# Output of a DFT surrogate for real and hypothetical materials

Calculations on trigonal CaMn2Sb2 (space group No. 164) with ML-r2SCAN, quasi-harmonic to first order yield an average linear CTE at room temperature (r2SCAN) of 12.5 ppm/K. With ML-r2SCAN, quasi-harmonic to first order, we obtain for trigonal YbMgGe (space group No. 150) an average linear CTE at room temperature (r2SCAN) of 14.6 ppm/K. Calculations on hexagonal Rb3TaF8 (space group No. 186) with ML-r2SCAN, quasi-harmonic to first order yield an average linear CTE at room temperature (r2SCAN) of 29.7 ppm/K. With ML-r2SCAN, quasi-harmonic to first order, we obtain for tetragonal Sc6As (space group No. 123) an average linear CTE at room temperature (r2SCAN) of 11.3 ppm/K. Calculations on hexagonal In4Fe2GeC (space group No. 194) with ML-r2SCAN yield a mean linear CTE at room temperature of 14.2 ppm/K. Calculations on monoclinic Hf6C2P5 (space group No. 12) with ML-r2SCAN, quasi-harmonic to first order yield an average linear CTE at room temperature (r2SCAN) of 7.0 ppm/K. With ML-r2SCAN, quasi-harmonic to first order, we obtain for cubic Co2TiSc (space group No. 225) an average linear CTE at room temperature (r2SCAN) of 9.1 ppm/K. Calculations on Zn3TeO6 (space group P21/c) with ML-r2SCAN yield a mean linear CTE at room temperature of 9.4 ppm/K. With ML-r2SCAN, we obtain for tetragonal Ga2GeS (space group No. 122) a mean linear CTE at room temperature of 8.9 ppm/K. With ML-r2SCAN, quasi-harmonic to first order, we obtain for HfTi3B8 (space group P6/mmm) an average linear CTE at room temperature (r2SCAN) of 5.3 ppm/K. Calculations on orthorhombic Ba10Al5V3Ir6 (space group No. 25) with ML-r2SCAN yield a mean linear CTE at room temperature of 13.6 ppm/K. Calculations on monoclinic La3MgCu18Pd2 (space group No. 8) with ML-r2SCAN, quasi-harmonic to first order yield an average linear CTE at room temperature (r2SCAN) of 15.2 ppm/K. Calculations on Ba2Sr2Nb3V3O19 (space group P21/c) with ML-r2SCAN, quasi-harmonic to first order yield an average linear CTE at room temperature (r2SCAN) of 9.9 ppm/K. With ML-r2SCAN, we obtain for cubic GaNi4Zn (space group No. 216) a mean linear CTE at room temperature of 13.2 ppm/K. Calculations on orthorhombic MgAlSbSe (space group No. 29) with ML-r2SCAN+rVV10 yield a mean linear CTE at room temperature of 5.6 ppm/K. With ML-r2SCAN, we obtain for hexagonal PB (space group No. 186) a mean linear CTE at room temperature of 3.4 ppm/K. Calculations on tetragonal Re2Al3Ni (space group No. 99) with ML-r2SCAN, quasi-harmonic to first order yield an average linear CTE at room temperature (r2SCAN) of 7.5 ppm/K. Calculations on tetragonal Ni2CaAl2 (space group No. 127) with ML-r2SCAN, quasi-harmonic to first order yield an average linear CTE at room temperature (r2SCAN) of 13.6 ppm/K. Calculations on trigonal KPtIO6 (space group No. 149) with ML-r2SCAN, quasi-harmonic to first order yield an average linear CTE at room temperature (r2SCAN) of 9.7 ppm/K. Calculations on orthorhombic Lu12Ga8Sb5As15 (space group No. 38) with ML-r2SCAN+rVV10 yield a mean linear CTE at room temperature of 10.4 ppm/K. Calculations on cubic In7AlAs8 (space group No. 216) with ML-r2SCAN+rVV10 yield a mean linear CTE at room temperature of 5.0 ppm/K. With ML-r2SCAN, quasi-harmonic to first order, we obtain for tetragonal Co5In4Sn (space group No. 123) an average linear CTE at room temperature (r2SCAN) of 15.3 ppm/K. With ML-r2SCAN, quasi-harmonic to first order, we obtain for tetragonal CoPd9Zn2 (space group No. 123) an average linear CTE at room temperature (r2SCAN) of 13.3 ppm/K. Calculations on rhombohedral Zn5Se4S (space group No. 160) with ML-r2SCAN yield a mean linear CTE at room temperature of 7.8 ppm/K.